Machine-learning estimates, not calculations

ordered Hf0.5Zr0.5O2 (#7), germanium replacing zirconium next to tantalum replacing zirconium, ordered mixed crystal | ML-hybrid DFT (HSE06) | pairing energy for (Ge_Zr-Ta_Zr)′′′′′ from Ge_Zr′′ + Ta_Zr′′′ (energy cost of separating the pair) -0.48 eV
theta-Al2O3 (#12), magnesium replacing aluminum next to antimony replacing aluminum | ML-hybrid DFT (HSE06) | pairing energy for neutral defects (energy cost of separating the pair) 3.75 eV
3C-SiC (#216), migration of the Cu_Si–Va_Si pair, q = 0 | estimated DFT (r2SCAN) | migration barrier 3.91 eV
GaN, aluminum replacing gallium next to copper at an interstitial site | ML-predicted hybrid DFT (HSE06) | pairing energy for (Al_Ga-Cu_i)^{••} from Al_Ga^{×} + Cu_i^{••} (energy cost of separating the pair) 0.02 eV